These calculated values have been blurred a little, so none is exact

{"formula": "monoclinic HfO2", "sg": "P21/c", "case": "Zr at a Hf site paired with a V_O vacancy", "xc": "approximate HSE06", "binding energy associated with Zr_Hf(0) + v_O(0) → Zr_Hf–v_O(0) [eV]": 0.52}
{"formula": "YF3", "sg": "Pnma", "case": "Zr interstitial carrying total charge +2, orthorhombic, unpaired electrons: 2", "xc": "approximate r2SCAN", "remark": "If the spin changes on the way, to 0 unpaired electrons, the barrier in r2SCAN could be as low as 1.15 eV, or lower if opposite spins part; If the spin changes on the way, to 0 unpaired electrons, the barrier in HSE06 could be as low as 1.09 eV, or lower if opposite spins part", "kinetic barrier to long-range diffusion (along [0 1 0]) [eV]": 1.11}
{"formula": "theta-Al2O3", "sg": "C2/m", "case": "nearest-neighbor pair of a N_O substitution and gallium at an aluminum site", "xc": "approximate HSE06", "binding energy (positive if they attract) (between neutral defects) [eV]": 0.03}
{"formula": "HfZrO4", "sg": "Pc", "case": "P migration by the interstitial mechanism, ordered ferroelectric, charge +5", "xc": "approximate r2SCAN", "remark": "r2SCAN's barrier changed by -0.33 eV from the smaller supercell to the larger, so it may not be converged in the cell's size", "migration barrier (along [1 0 0]) [eV]": 1.27}
{"formula": "β-Ga2O3", "case": "Fe-on-Ga substitution and the Mg_Ga substitutional defect side by side", "xc": "approximate HSE06", "binding energy associated with Fe_Ga(0) + Mg_Ga(0) → Fe_Ga–Mg_Ga(0) [eV]": 0.43}
{"formula": "diamond cubic Si", "case": "nearest-neighbour pair of the Zn_Si substitutional defect and one Bi atom in place of a host Si atom", "xc": "approximate HSE06", "binding energy of the pair in charge state 0 [eV]": 0.83}
{"formula": "zinc-blende GaAs", "sg": "F-43m", "case": "Si occupying one Ga site and the Ga vacancy on neighbouring sites", "xc": "approximate HSE06", "remark": "v_Ga can rearrange into a lower defect", "stabilization energy of the pair in Si_Ga(+1) + v_Ga(-1) → Si_Ga–v_Ga(0) [eV]": 0.12}
{"formula": "WS2", "sg": "P63/mmc", "case": "Na migration by the interstitial mechanism, bulk 2H, charge +1", "xc": "approximate HSE06", "remark": "r2SCAN's barrier changed by -0.16 eV from the smaller supercell to the larger, so it may not be converged in the cell's size", "diffusion barrier (within the (0 0 1) plane) [eV]": 0.79}
{"formula": "cubic diamond (C)", "case": "silicon substituting for carbon beside an aluminum atom occupying a carbon site", "xc": "approximate HSE06", "binding energy (positive if they attract) (Al_C(+1) + Si_C(0) → Al_C–Si_C(+1)) [eV]": 0.91}
{"formula": "alpha-quartz SiO2", "case": "single Mg atom replacing Si immediately neighbouring S substituting for O", "xc": "approximate HSE06", "remark": "Mg_Si–S_O(+3) has rearranged away from the named sites; Mg_Si–S_O(+3) may not be converged; the host may rearrange around Mg_Si–S_O(+3)", "+3/+2 thermodynamic level (from VBM) [eV]": 0.98}
{"formula": "SiC", "sg": "F-43m", "case": "Sn migration by the vacancy mechanism, 3C, on Si's site, paired with a vacancy of Si, charge -1, unpaired electrons: 1", "xc": "approximate HSE06", "remark": "The final single points moved r2SCAN's barrier by -0.13 eV, so it depends on the k-points, or on which electronic state a run finds; At the lowest form or the saddle a carrier is only weakly bound, and spreads over much of the supercell", "migration barrier (in all three dimensions) [eV]": 4.43}
{"formula": "wurtzite GaN", "case": "Cd replacing a Ga atom beside Cd on the Ga site", "xc": "approximate HSE06", "equilibrium binding energy at the conduction band's bottom [eV]": -0.85}
{"formula": "cubic BN", "case": "Hf on interstitial sites carrying total charge +2", "xc": "approximate r2SCAN", "rate-limiting migration barrier (in all three dimensions) [eV]": 3.71}
{"formula": "GeO2", "sg": "P3121", "case": "interstitial tin diffusion, α-quartz, charge +4", "xc": "approximate HSE06", "remark": "r2SCAN's barrier changed by -0.35 eV from the smaller supercell to the larger, so it may not be converged in the cell's size", "migration energy (along [0 0 1]) [eV]": 0.71}
{"formula": "InGaZnO4", "sg": "P2/m", "case": "Hf occupying one In site in the first coordination shell of the Ga monovacancy, an ordered alloy", "xc": "approximate HSE06", "remark": "the host may rearrange around Hf_In–v_Ga(+1); Hf_In–v_Ga can rearrange into a lower defect; the host may rearrange around v_Ga(0); v_Ga can rearrange into a lower defect", "energy lowering upon pairing, Hf_In(+1) + v_Ga(0) → Hf_In–v_Ga(+1) [eV]": -0.09}
{"formula": "zinc-blende InP", "case": "Be on In's site next to N on P's site", "xc": "approximate HSE06", "equilibrium binding energy at the valence band's top [eV]": 0.24}
{"formula": "bixbyite Sc2O3", "case": "vacancy left by a missing Sc atom directly beside an extra H atom between lattice sites", "xc": "approximate HSE06", "ε(0/-2) above the valence band maximum [eV]": 1.31}
{"formula": "cubic Y2O3", "case": "nearest-neighbor pair of substitutional N on the O sublattice and a N_O substitution", "xc": "approximate HSE06", "remark": "N_O–N_O(+4) may not be converged; the host may rearrange around N_O–N_O(+4)", "charge-conserving binding energy for N_O(+2) + N_O(+2) → N_O–N_O(+4) [eV]": 2.97}
{"formula": "tetragonal SrTiO3", "case": "complex of substitutional Nb on the Ti sublattice and a vacancy on the O site", "xc": "approximate HSE06", "remark": "sensitive to the host's soft mode; the perfect host can distort, which the reference lacks", "defect-pair binding energy for Nb_Ti(+1) + v_O(+2) → Nb_Ti–v_O(+3) [eV]": -0.31}
{"formula": "2H-AlN", "case": "B_Al-B_Al pair", "xc": "approximate HSE06", "binding energy (Fermi level at mid-gap) [eV]": 0.15}
{"formula": "zinc-blende ZnTe", "case": "nearest-neighbour configuration of Al occupying one Zn site and N on the Te sublattice", "xc": "approximate HSE06", "remark": "at or just beyond a band edge in HSE06", "ε(0/-1) referenced to the valence band edge [eV]": 2.87}
{"formula": "MgO", "sg": "Fm-3m", "case": "Ni(Mg) diffusing via V(Mg) [-2], rock-salt, unpaired electrons: 2", "xc": "approximate r2SCAN", "migration barrier (in all three dimensions) [eV]": 1.59}
{"formula": "tetragonal rutile SnO2", "case": "Ga on Sn's site next to In on Sn's site", "xc": "approximate HSE06", "remark": "the host may rearrange around Ga_Sn–In_Sn(0)", "binding energy for all-neutral constituents [eV]": 0.9}
{"formula": "Mo", "case": "interstitial N, bcc", "xc": "approximate r2SCAN", "migration energy (in all three dimensions) [eV]": 0.89}
{"formula": "CuAu-I ordered InGaAs2", "case": "Be on Ga's site next to a vacancy of In, an ordered alloy", "xc": "approximate HSE06", "remark": "Be_Ga–v_In(0) can rearrange into a lower defect; the host may rearrange around Be_Ga–v_In(0); Be_Ga–v_In can rearrange into a lower defect; v_In can rearrange into a lower defect", "charge-neutral pair binding energy [eV]": 0.56}
{"formula": "monoclinic ZrO2", "case": "complex of a Mg_Zr substitution and a Si_Zr substitution", "xc": "approximate HSE06", "remark": "the host may rearrange around Mg_Zr–Si_Zr(+1); a lower state of Mg_Zr–Si_Zr(+1) may be missing; the host may rearrange around Mg_Zr–Si_Zr(0)", "+1/0 charge-state transition energy above the VBM [eV]": 0.8}
{"formula": "hafnon, HfSiO4", "case": "Al_Si-P_Si pair", "xc": "approximate HSE06", "ε(+1/0) above the valence band maximum [eV]": 1.36}
{"formula": "BeO", "sg": "P63mc", "case": "0 state of diffusing Pd interstitials, wurtzite", "xc": "approximate r2SCAN", "migration energy (within the (0 0 1) plane) [eV]": 0.56}
{"formula": "hexagonal La2O3", "sg": "P-3m1", "case": "interstitial O", "xc": "approximate HSE06", "0/-2 charge-state transition energy above the VBM [eV]": 2.58}
{"formula": "zircon, ZrSiO4", "case": "Al occupying one Si site paired with the N_O substitutional defect at nearest-neighbour distance", "xc": "approximate HSE06", "remark": "the host may rearrange around Al_Si–N_O(+2)", "energy of the +3/+2 transition above the valence band top [eV]": 1.41}